Estimated by a model fitted to DFT

wurtzite GaN (P63mc), Ba on Ga's site next to Nb on Ga's site | surrogate HSE06 | binding energy (positive if they attract) (Fermi level at the conduction band's bottom): 0.25 eV